Approximate values: calculated results with some random noise added.

The approximate HSE06 number for the metastable (+/0) charge transition level below the CBM of an oxygen self-interstitial paired with an interstitial hydrogen atom in ferroelectric orthorhombic HfO2 is about 3.6 eV.
With approximate r2SCAN (VASP, on a learned potential's structure, coarse mesh, spin orbit: True), the segregation energy per defect for a Σ11(332) grain boundary in iridium with chlorine replacing the host atoms at the most spacious and most crowded sites is -2.49 eV.
The approximate PBE0 data give the (0/-) charge transition level above the VBM for zinc replacing tin paired with indium replacing tin in tetragonal rutile SnO2 (remark: the host may rearrange around In_Sn–Zn_Sn(0); the host may rearrange around In_Sn–Zn_Sn(-1)) as 1.5 eV.
We report the approximate r²SCAN 3D migration energy barrier Em for diffusion of interstitial molybdenum in CdTe (F-43m, zinc-blende, 1+ charge state, unpaired electrons: 5) as about 0.07 eV.
For a system consisting of Br as an interstitial at the interface of Si0.75Ge0.25 on Si(110) (0.6×10¹⁴ per cm²) (remark: another sort of site lies lower; the alloy is an ordered stand-in), the approximate r²SCAN impurity energy at the interface relative to the Si interior is about -0.10 eV.
According to approximate HSE06, the 3D migration energy barrier Em for diffusion of interstitial aluminum in SiC (F-43m, 3C, 3+ charge state) equals 2.51 eV.
In the case of yttrium replacing titanium paired with aluminum replacing titanium in anatase TiO2 (I4_1/amd) (remark: the host may rearrange around Al_Ti–Y_Ti(+1); a lower state of Al_Ti–Y_Ti(+1) may be missing), the (+/0) charge transition level below the CBM from approximate HSE06 is 2.94 eV.
Applied to interstitial Cu at the Si/Si0.75Ge0.25(001) interface (1.66×10¹⁴ cm⁻²) (remark: the alloy is an ordered stand-in), approximate HSE06 gives the energy difference, interfacial interstitial minus principal interface site as 0.00 eV.
Result for a silicon(100) (Fd-3m)/rubidium azide (001) (I4/mcm) junction, approximate r2SCAN+rVV10 with HSE06 band edges level, valence band offset (Si relative to RbN3): 2.24 eV.
Note on Co migration by the vacancy mechanism in Cu (Fm-3m, fcc, on Cu's site, paired with a vacancy of Cu): Eb (solute–vacancy, positive = attractive) with approximate r²SCAN is about 0.03 eV.
Estimated binding energy Eb (p-type limit, EF = Ev, isolated defects minus complex) for scandium replacing aluminum paired with boron replacing aluminum in wurtzite AlN (P6_3mc) (approximate HSE06): 0.53 eV.
Note that the approximate HSE06 max. ETS over solute jumps for La migration by the vacancy mechanism in HfO2 (Pca21, polar orthorhombic, on Hf's site, paired with a vacancy of Hf, charge -5) (remark: The r2SCAN search in 96 sites also met a path whose top is at only about 2.7 eV) is 3.70 eV.
